This document contains no calculations or measurements, only machine-learned estimates of what each named method would give. Some random noise has been added.

We consider Sb(0001) on corundum-type Al2O3(0001) with 1.3e15 atoms/cm² of F where the two meet (remark: not checked against measurements), for which the ML-r2SCAN interfacial work of separation is about 0.97 J/m².
Entry for CoSi(001) (FeSi structure) covered first with N at 9.4 atoms per nm² and then with Ga(010) (remark: this method has passed no lab check, and failed one on pairs that react): ML-r2SCAN+rVV10 work of separation (relaxed separated slabs minus the joined interface, per unit area, with the impurity on its preferred side) = 1.65 J/m².
In the ML-r2SCAN+rVV10 description of HfO2(001) (baddeleyite structure) covered first with 1/3 ML of S and then with Rh(111) (remark: this method failed a lab check: a work of adhesion's change between two substrates), the relaxed film-substrate work of separation is about 0.3 J/m2.
The ML-r2SCAN prediction for the relaxed work of separation (cost per unit area of detaching the film, with the impurity on the more favourable face) of the Ru(0001)/TiO2(110) (rutile structure) stack with 1.0e15 Mg atoms per square centimetre between the layers (remark: not checked against measurements) is 2.20 J/m².
ML-r2SCAN+rVV10 puts the work of adhesion (energy per area to part the interface into relaxed surfaces, leaving the impurity where the energy is lower) for an interface holding Al at a coverage of 1.30 ML between Ce(001) and Zr-ended aluminium diboride-type ZrB2(0001) (remark: this method has passed no lab check, and failed one on pairs that react) at 2.90 J/m2.
Here the relaxed separation work (lower of the values for leaving the impurity on the film or on the substrate) for Au(111)/Ta-ended ε-Fe2N-type Ta2N(0001) with Mg at an areal density of 2.1 nm^-2 between film and substrate (remark: not checked against measurements) is given by ML-r2SCAN as about 3.32 J/m2.
If you need the relaxed work of separation (impurity left on the energetically preferred surface) for the Ta(110)/baddeleyite-type HfO2(-111) boundary decorated with F at a dose of 4.6e14 cm^-2 (remark: not checked against measurements), ML-r2SCAN gives 1.1 J/m2.
Question: For an interface holding 5.1 atoms of Al per square nanometre between Sb(0001) and KCl(001) (rock salt structure) (remark: not checked against measurements), what is the relaxed work of adhesion in ML-r2SCAN? Answer: 0.2 J/m2.
System: a film of Mg(0001) on YOF(0001) (rhombohedral oxyfluoride structure) with an amount of S equivalent to 0.56 ML at the interface (remark: not checked against measurements); functional: ML-r2SCAN; relaxed separation work: 0.6 J/m².
For the Sb(0001)/CuAl2-type W2B(101) boundary decorated with 5.9e14 S atoms per square centimetre (remark: not checked against measurements), we find the ML-r2SCAN film-substrate work of separation (including relaxation, with the impurity remaining on the surface where it is more stable) to be 0.3 J/m².
For a layer of W(110) on a substrate of V2C(111) (ζ-Fe2N structure) with H impurities at 3.4e14 cm⁻² sandwiched between them (remark: this method has passed no lab check, and failed one on pairs that react), the relaxed adhesion energy (work per area to split the interface, minimized over which surface keeps the impurity) at the ML-r2SCAN+rVV10 level of theory is about 4.26 J/m².
The short answer is that the ML-r2SCAN+rVV10 impurity-modified work of separation for a layer of Bi(0001) on a substrate of V-ended 211 MAX-type V2AlC(0001) with B at a coverage of 1.57 ML sandwiched between them (remark: this method has passed no lab check, and failed one on pairs that react) is about 1.2 J/m2.
